Surrogate-model predictions

Task: estimate the ML-predicted r2SCAN result for the Re interstitial, q = +1 in GaN (P63mc) (wurtzite).
Answer: migration energy 1.57 eV